Estimated by a model fitted to DFT

{"compound": "hexagonal LaCu₂(101̄1)/orthorhombic nickel germanide (001) stack", "method": "ML-estimated r2SCAN+rVV10", "work of separation [J/m²]": 2.49}
{"compound": "cubic iron(II,III) oxide (110)/hexagonal SrP(101̄0) stack", "method": "ML-estimated r2SCAN+rVV10", "remark": "this method failed a lab check: work of separation", "work of separation [J/m²]": 2.19}
{"compound": "cubic LaPd₃(100)/β-Mn-type Mo₃Al₂C(100) stack", "method": "ML-estimated r2SCAN+rVV10", "work of separation [J/m²]": 4.21}
{"compound": "CrB-type nickel monoboride (110)/tetragonal xenon difluoride (101) stack", "method": "ML-estimated r2SCAN+rVV10", "remark": "this method failed a lab check: work of separation", "work of separation [J/m²]": 1.08}
{"compound": "Cmc21 WP2(010) on Pm-3m ZrRu(111)", "method": "ML-estimated r2SCAN+rVV10", "work of separation [J/m²]": 3.54}
{"compound": "D03 triiron aluminide (100)/CsCl-type LiTl(110) stack", "method": "ML-estimated r2SCAN+rVV10", "work of separation [J/m²]": 1.88}
{"compound": "tetragonal PZT 50/50 (110) [perovskite (100)]/rock-salt neodymium nitride (100) stack", "method": "ML-estimated r2SCAN+rVV10", "work of separation [J/m²]": 1.69}
{"compound": "Pm-3m ScAl3(110) on P-6m2 NbN(10-12)", "method": "ML-estimated r2SCAN+rVV10", "work of separation [J/m²]": 3.68}
{"compound": "R-3m CuAlO2(01-12) on P21/c TaON(111)", "method": "ML-estimated r2SCAN+rVV10", "work of separation [J/m²]": 1.44}
{"compound": "hexagonal ruthenium(0001)/bcc sodium(110) stack", "method": "ML-estimated r2SCAN+rVV10", "work of separation [J/m²]": 1.6}
{"compound": "P4/mmm TiAl(001) on Fm-3m HfC(100)", "method": "ML-estimated r2SCAN+rVV10", "work of separation [J/m²]": 3.44}
{"compound": "tetragonal TiGa₃(112)/hexagonal BaAg₅(112̄1) stack", "method": "ML-estimated r2SCAN+rVV10", "work of separation [J/m²]": 1.82}
{"compound": "hexagonal gallium(II) sulfide (0001)/cubic calcium telluride (100) stack", "method": "ML-estimated r2SCAN+rVV10", "work of separation [J/m²]": 0.23}
{"compound": "hexagonal tungsten mononitride (101̄0)/cubic magnesium aluminate (100) stack", "method": "ML-estimated r2SCAN+rVV10", "remark": "this method failed a lab check: work of separation", "work of separation [J/m²]": 1.17}
{"compound": "film of titanium aluminide (101) on tungsten trioxide (1̄01) (monoclinic tungsten trioxide structure)", "method": "ML-estimated r2SCAN+rVV10", "remark": "this method failed a lab check: a work of adhesion's change between two substrates", "work of separation [J/m²]": 1.81}
{"compound": "P63/mmc Ru(10-11) on Cmcm ScGe2(010)", "method": "ML-estimated r2SCAN+rVV10", "work of separation [J/m²]": 4.47}
{"compound": "rutile iridium oxide (100)/tetragonal MnPd(110) stack", "method": "ML-estimated r2SCAN+rVV10", "work of separation [J/m²]": 3.33}
{"compound": "hexagonal ruthenium(101̄0)/cubic MgPd(111) stack", "method": "ML-estimated r2SCAN+rVV10", "work of separation [J/m²]": 3.5}
{"compound": "film of hafnium(0001) on N-terminated molybdenum mononitride (112̄0) (δ-MoN structure)", "method": "ML-estimated r2SCAN+rVV10", "remark": "this method has passed no lab check, and failed one on pairs that react", "work of separation [J/m²]": 4.54}
{"compound": "P6/mmm AlB2(10-12) on P63/mmc Ti(10-10)", "method": "ML-estimated r2SCAN+rVV10", "work of separation [J/m²]": 5.47}
{"compound": "film of titanium aluminide (101) on osmium dioxide (101) (rutile structure)", "method": "ML-estimated r2SCAN+rVV10", "remark": "this method has passed no lab check, and failed one on pairs that react", "work of separation [J/m²]": 4.78}
{"compound": "cubic thorium mononitride (100)/hexagonal rhenium(101̄1) stack", "method": "ML-estimated r2SCAN+rVV10", "work of separation [J/m²]": 2.98}
{"compound": "hexagonal molybdenum monocarbide (101̄0)/cubic gallium nitride (100) stack", "method": "ML-estimated r2SCAN+rVV10", "remark": "this method failed a lab check: work of separation", "work of separation [J/m²]": 4.26}
{"compound": "film of molybdenum(110) on potassium bromide (001) (rock salt structure)", "method": "ML-estimated r2SCAN+rVV10", "remark": "this method failed a lab check: a work of adhesion's change between two substrates", "work of separation [J/m²]": 0.52}